Machine-learning estimates, not calculations

Q: What does ML-predicted hybrid DFT (HSE06) give for diffusion of interstitial cobalt in SiC in P6₃mc, hexagonal (4H, q = +2)?
A: The migration barrier is 2.44 eV.

Task: estimate the ML-estimated hybrid DFT (HSE06) result for Al on In's site next to interstitial H in bixbyite In2O3 in Ia-3.
Answer: E_bind (Fermi level at the host's own trapped hole's level, > 0 is attractive) -0.07 eV

Q: What does ML-predicted hybrid DFT (HSE06) give for a C_Hf-Nb_Hf pair in m-HfO₂ (remark: shallow levels aren't counted)?
A: The charge-state transition level (−1/−2) referenced to the VBM is 4.34 eV.

Q: What does ML-estimated hybrid DFT (HSE06) give for Mg on Sn's site next to N on O's site in rutile SnO2 in P42/mnm?
A: The E_bind (EF at midgap, > 0 is attractive) is 1.55 eV.